Properties predicted by machine learning for possibly hypothetical materials.

PtAu2Sn2Ge2 [C2/m, no. 12] / ML-DFT-r2SCAN / shear elastic modulus: 29.1 GPa
GeSbSe glass (atomic ratio Ge:Sb:Se = 17:20:63) / ML-r²SCAN+D3 (remark: a learned potential made the glass) / formation energy: -0.19 eV per atom
Ra2Na4Sr3Ti3O17 [I-43d, no. 220] / ML-DD-r²SCANH with spin-orbit coupling / estimated bandgap: 6.24 eV
FeNi4 [I4/m, no. 87], (121) face / ML-DFT-r2SCAN / E_vac − EF: 4.96 eV
Ce4MgZr2SiAg2S14 [Cmc21, no. 36], silver diffusion via vacancies, ion charge: 2, path: the easiest / ML-r²SCAN on a learned potential's paths / Em: 0.75 eV
(H3O)CdF3 [Pnma, no. 62] / ML-r²SCAN and r²SCAN+rVV10 / electronic dielectric constant: 2.31
GaAsSb (Sb fraction 0.5)/AlAsP (P fraction 0.0625) heterojunction on GaAs(001) / ML-HSE06 + spin-orbit coupling (remark: this method failed a lab check) / barrier height for holes going from GaAs0.5Sb0.5 to AlAs0.9375P0.0625: 1.29 eV
crystalline Hf3NbN4/a-SiO2 stack / ML-DFT-r2SCAN (remark: a learned potential made the glass) / unrelaxed Wad: 0.56 J/m²
Bi2Te2S [P63mc, no. 186], (10-10) face / ML-DFT-r2SCAN / ionization potential (IP): 5.27 eV
GdMn3Sn2 [P6/mmm, no. 191] / ML-DFT-r2SCAN / enthalpy of formation: -0.26 eV per atom
Sr2Ca4Ni7Ge2Ir [P4/mmm] / ML-r²SCAN+rVV10 / enthalpy of formation: -0.27 eV per atom
K6MgZn2H12 [Cc, no. 9], (22-1) face / ML-DFT-r2SCAN / ionization potential (IP): 4.14 eV
Ba2ZnGe2O7 [P-421m], Ga on Ge's site / ML-DFT-HSE06 (remark: further charges may be stable) / (0/−) defect level above the top of the valence band: 1.27 eV
Sn–Al–In–Zn–O glass (29.3 at.% Sn, 2.1 at.% Al, 1.7 at.% In, 1.4 at.% Zn and 65.6 at.% O) / ML-r²SCAN+rVV10 (remark: a learned potential made the glass) / formation energy: -1.81 eV per atom
amorphous SiO2/HfO2 with an oxide layer of 50% Ca and 50% Na / ML-DFT-r2SCAN (remark: a learned potential made the glass; this method failed a lab check; the HfO2 is largely crystalline) / Vth change: -1.264 V
Sr4Ga6O12S [I-43m, no. 217] / ML-DFT-r2SCAN / ε(0): 9.3
GaSbS glass (atomic ratio Ga:Sb:S = 14:32:54) / ML-r²SCAN+D3 (remark: a learned potential made the glass) / formation energy: -0.34 eV per atom
Li3Au2Sn [Fddd, no. 70], (012) face / ML-DFT-r2SCAN / surface formation energy: 0.67 J/m²
InAlP (In fraction 0.25)/AlGaAs (Al fraction 0.3125) heterojunction on Ge(110) / ML-HSE06 + spin-orbit coupling (remark: this method failed a lab check) / barrier height for electrons going from In0.25Al0.75P to Al0.3125Ga0.6875As: 0.23 eV
Ra7SrTi8O24 [I4mm, no. 107], oxygen diffusion via vacancies, ion charge: -2, path: the easiest / ML-r²SCAN on a learned potential's paths / Em: 0.67 eV
SnInP glass (atomic ratio Sn:In:P = 36:11:53) / ML-DFT-r2SCAN (remark: a learned potential made the glass) / dielectric constant κ (static): 20.4
CdBeS2 [I-42d, no. 122] / ML-DFT-HSE06 / estimated bandgap: 3.59 eV
amorphous Si0.9B0.1O1.19N0.51 on InGaAs2 / ML-r²SCAN with hybrid band edges (remark: a learned potential made the glass; this method failed a lab check) / conduction band offset (CBO, barrier for electrons): 4.20 eV
GaS [R-3m, no. 166], arsenic substituting for sulfur (As_S), at the defect's most favorable μ limit / ML-r²SCAN+rVV10 with HSE06 band edges (remark: further charges may be stable) / ΔHf (EF = E_VBM + Eg/2): 0.63 eV
MoTe2(0001) (P63/mmc)/InP(110) (F-43m) heterojunction / ML-r²SCAN+rVV10 with HSE06 band edges / barrier height for holes going from MoTe2 to InP: 0.30 eV
Pm-3m Ti3AlC(100) on I4/mmm Ba2ZrO4(001) / ML-r²SCAN+rVV10 (remark: this method failed a lab check) / interface separation energy: 1.66 J/m²
Na3Ni3IO8 [R-3m, no. 166] / ML-r²SCAN+U+rVV10 / enthalpy of formation: -1.29 eV per atom
H10Au3C17N3Cl4F10 [P-1, no. 2] / ML-r²SCAN+rVV10 / electron band mass: 2.8 m0
Zn–Sn–In–O glass (29.1 at.% Zn, 11.7 at.% Sn, 2.6 at.% In and 56.5 at.% O) / ML-DFT-r2SCAN (remark: a learned potential made the glass) / dielectric constant κ (static): 14.3
GeTe2 [Cc, no. 9] / ML-DFT-r2SCAN / r2SCAN high-frequency relative permittivity: 10.8
SrYZn2In2 [I-43m, no. 217], (100) face / ML-DFT-r2SCAN / E_vac − EF: 3.33 eV
single-layer PbI2/PtTe2 / ML-r²SCAN+rVV10 with HSE06 band edges (remark: this method failed a lab check) / Schottky barrier height for electrons: 0.13 eV